Estimates, from a fitted model

For each compound: ML-estimated bulk modulus [gigapascals]; ML-estimated thermal conductivity [W/(m K)]; ML-estimated formation enthalpy [eV/atom]
Ti0.79Zr0.21 = 100, 16, -0.04
Co4C5 = 250, 14, 0.20
Si0.95S0.9Se0.1 = 32, 3.5, -0.54
TlSbTeSe2 = 28, 0.46, -0.25
Ca2.99Ni0.01Fe1.98Mn0.02Si3O12 = 160, 7.6, -3.0
GaBrO = 29, 4.6, -1.7
Ge11H11O2 = 19, 3.5, -0.08
RbC4O3N2H4F = 13, 1.4, -0.80
NaSi3 = 50, 6.6, -0.02
SSb = 27, 1.4, -0.27
hexagonal Ti0.9Ta0.1 (P6/mmm, #191) = 110, 12, -0.04
Os4B5 = 400, 64, -0.24
YFe4As12 = 120, 3.2, -0.37
cubic Zr0.97Hf0.03O0.56 (Fm-3m, #225) = 170, 9, -2.2
TiNbNiC = 200, 20, -0.62
Sm4Ni3O10 = 160, 2.7, -2.7
NiSb2S4 = 34, 1.5, -0.37
Ta8.36Ni0.64P4 = 240, 6.7, -0.71
Ca0.57Na0.43Fe2As2 = 68, 2.5, -0.47
CrCd2CoO6 = 100, 2.3, -1.5
Ru0.8Al0.2 = 260, 25, -0.16
FeBi = 58, 7.4, 0.14
NbGa2Te4 = 28, 1.4, -0.52
P63/mmc Cr2GaC0.5Si0.5 = 160, 9, -0.17